ML estimates for possibly hypothetical materials (not calculations):

- Y2Au/InGaP2(001) contact: ML-r²SCAN with HSE06 band edges (remark: this method failed a lab check) n-type Schottky barrier 0.4 eV
- TaGe2/O-terminated diamond(111) contact: ML-r²SCAN with HSE06 band edges (remark: this method failed a lab check) n-type Schottky barrier 3.7 eV